Estimates, from a fitted model

For each compound: ML-estimated highest zone-centre phonon frequency [cm⁻¹]; ML-estimated Debye temperature [K]; ML-estimated formation enthalpy [eV/atom]; ML-estimated bulk modulus [gigapascals]; ML-estimated modulus of rigidity [GPa]
InBa₃CO₃F₇: 1200 260 -3.25 53 21
iron nickel oxide (Fe₁.₉₉Ni₀.₀₁O₃): 640 583 -1.70 210 80
Sr₂AsI: 170 203 -1.65 30 19
dolomite-type SrMgC₂O₆: 1500 496 -2.43 80 41
LaAg7O12: 600 357 -0.59 140 49
As0.85Sb1.15O3: 790 242 -1.43 22 17
Mo₂EuKCsO₇: 810 307 -2.45 58 31
iron nickel iridium oxide (Fe₂NiIrO₆): 690 443 -1.37 210 70
Ge₃Mo₉NbRb: 330 353 -0.09 180 80
Ca2Mg2V2TeO12: 940 476 -2.64 90 47
LiScGe₂O₆: 910 518 -2.56 100 53
VCBr: 1100 276 -0.52 34 25
lanthanum silver nickel oxide (La₂Ag₀.₅Ni₀.₅O₄): 630 337 -2.94 130 55
Na₃Tl₃SiPd₃C₇: 1600 214 0.15 46 21
barium palladium fluoride (BaPd₃F₁₄): 650 218 -1.84 24 13
ZnCsB₃H₁₂: 2600 233 -0.20 11 5.8
FeKP₄O₁₂: 1300 447 -2.36 45 31
VH₂N (space group I4̄): 2000 632 -0.42 90 64
cadmium boride (CdB₇): 1100 852 -0.04 170 140
Zn₂P₂O₅S: 1100 348 -1.94 55 28
Pd-Bi-Pt compound PdBi₄Pt (space group P2/c): 160 160 -0.26 78 23
GeN: 770 433 -0.18 80 60
Ni₂SbFeO₆: 700 548 -1.53 200 90
ScNbTm: 220 234 -0.05 73 31